Estimates from a network trained on simulations for real and hypothetical materials (not first-principles results):

We ran ML-r2SCAN+rVV10 with HSE06 band edges on Pm-3m KMgF3(100) on Fm-3m MgO(100) and found that its valence offset (film less substrate) is -3.46 eV. We ran ML-r2SCAN+rVV10 with HSE06 band edges on LaTaO4(100) covered by Na2S5(110) and found that its valence offset (film less substrate) is 1.77 eV. We ran ML-r2SCAN+rVV10 with HSE06 band edges on cubic CdSe(110) covered by Sb2Se3(100), lattice match 2 and found that its valence offset (film less substrate) is 0.16 eV. We ran ML-r2SCAN+rVV10 with HSE06 band edges on KInTe2(100) covered by MgF2(100) and found that its valence offset (film less substrate) is -5.60 eV. When BaSb2O6(11-20) covered by SrCaGe(100) is calculated with ML-r2SCAN+rVV10 with HSE06 band edges, the valence offset (film less substrate) is 4.15 eV. When hexagonal CdSe(11-20) covered by RbTbS2(10-14) is calculated with ML-r2SCAN+rVV10 with HSE06 band edges (remark: 4f levels left out), the valence offset (film less substrate) is -0.29 eV. We ran ML-r2SCAN+rVV10 with HSE06 band edges on InP(111)B covered by NaHF2(11-20) and found that its valence offset (film less substrate) is -5.60 eV. When Bi12GeO20(100) covered by SnO2(100) is calculated with ML-r2SCAN+rVV10 with HSE06 band edges, the valence offset (film less substrate) is -1.31 eV. We ran ML-r2SCAN+rVV10 with HSE06 band edges on La2SiO5(010) covered by CuBSe2(101) and found that its valence offset (film less substrate) is 2.60 eV. We ran ML-r2SCAN+rVV10 with HSE06 band edges on CaF2(110) covered by CaF2(110), lattice match 3 and found that its valence offset (film less substrate) is 0.07 eV. When Pnna SnWO4(010) on I-42d AgAlS2(103) is calculated with ML-r2SCAN+rVV10 with HSE06 band edges, the valence offset (film less substrate) is 0.34 eV. We ran ML-r2SCAN+rVV10 with HSE06 band edges on F-43m GaAs(111)A on P-43m Cu3NbSe4(100) and found that its valence offset (film less substrate) is 1.45 eV. We ran ML-r2SCAN+rVV10 with HSE06 band edges on MgO2H2(0001) covered by RuGa2(001) and found that its valence offset (film less substrate) is 2.26 eV. When SnSe(010) [Cmcm] covered by SnS2(0001), lattice match 2 is calculated with ML-r2SCAN+rVV10 with HSE06 band edges, the valence offset (film less substrate) is -2.15 eV. We ran ML-r2SCAN+rVV10 with HSE06 band edges on Sb2TeSe2(0001) covered by Si(100) and found that its valence offset (film less substrate) is 0.01 eV. We ran ML-r2SCAN+rVV10 with HSE06 band edges on LiF(100) covered by LaN(100) and found that its valence offset (film less substrate) is 5.75 eV. When Sr3SiO(001) covered by Ga2AsP(100) [zincblende (110)], lattice match 2 is calculated with ML-r2SCAN+rVV10 with HSE06 band edges, the valence offset (film less substrate) is -0.74 eV. When CuGaSe2(110) covered by CaO2(001) is calculated with ML-r2SCAN+rVV10 with HSE06 band edges, the valence offset (film less substrate) is -1.50 eV. When P63/m Si3N4(10-10) on P3221 SiO2(10-10) is calculated with ML-r2SCAN+rVV10 with HSE06 band edges, the valence offset (film less substrate) is 2.24 eV. We ran ML-r2SCAN+rVV10 with HSE06 band edges on I-42d CuGaTe2(110) on P2/c ZnWO4(010) and found that its valence offset (film less substrate) is 3.24 eV. We ran ML-r2SCAN+rVV10 with HSE06 band edges on F-43m InP(110) on Cmc21 BaMgF4(010) and found that its valence offset (film less substrate) is 5.52 eV. When Ca3SnO(100) covered by Bi2O2Se(103) is calculated with ML-r2SCAN+rVV10 with HSE06 band edges, the valence offset (film less substrate) is -2.22 eV. We ran ML-r2SCAN+rVV10 with HSE06 band edges on SrTiO3(110) covered by KPrS2(10-14) (remark: 4f levels left out) and found that its valence offset (film less substrate) is 1.79 eV. We ran ML-r2SCAN+rVV10 with HSE06 band edges on Ba4Sb2O(101) covered by Li2Te(111) and found that its valence offset (film less substrate) is -1.44 eV. We ran ML-r2SCAN+rVV10 with HSE06 band edges on Pnma BiCuS2(001) on Fm-3m PbS(100) and found that its valence offset (film less substrate) is -1.04 eV. When CaGeN2(100) covered by BaSnF6(01-12) is calculated with ML-r2SCAN+rVV10 with HSE06 band edges, the valence offset (film less substrate) is -4.99 eV. When Se(10-10) covered by InSe(0001) [P-6m2] is calculated with ML-r2SCAN+rVV10 with HSE06 band edges, the valence offset (film less substrate) is -0.24 eV. We ran ML-r2SCAN+rVV10 with HSE06 band edges on F-43m BP(110) on R-3m KSmS2(10-14) (remark: 4f levels left out) and found that its valence offset (film less substrate) is 0.83 eV. When Fm-3m LiH(100) on Fm-3m ThO2(111) is calculated with ML-r2SCAN+rVV10 with HSE06 band edges, the valence offset (film less substrate) is 1.82 eV. When Fm-3m SrO(100) on I4/mmm K2HgO2(001) is calculated with ML-r2SCAN+rVV10 with HSE06 band edges, the valence offset (film less substrate) is 0.45 eV. We ran ML-r2SCAN+rVV10 with HSE06 band edges on AlSb(100) covered by KN3(001) and found that its valence offset (film less substrate) is -2.35 eV. When P-3m1 CaZn2P2(0001) on R-3m KLuS2(0001), fit 2 is calculated with ML-r2SCAN+rVV10 with HSE06 band edges, the valence offset (film less substrate) is -0.90 eV.